Surrogate-model predictions

We ran ML-r²SCAN+rVV10 on Fd-3m ZrW2(111) covered by Fm-3m Co2FeAl(100) and found that its work of separation per unit area is 5.21 J m⁻². We ran ML-r²SCAN+rVV10 on Fd-3m Ge(100) covered by P2_1/m HfSe3(101) and found that its work of separation per unit area is 0.81 J m⁻². We ran ML-r²SCAN+rVV10 on the Ce(001)/B-terminated MgB2(0001) interface (remark: this method has passed no lab check, and failed one on pairs that react) and found that its interface separation energy is 5.12 J m⁻². We ran ML-r²SCAN+rVV10 on Cmcm ZrSi2(021) covered by R-3m PdCoO2(01-15) and found that its work of separation per unit area is 3.24 J m⁻².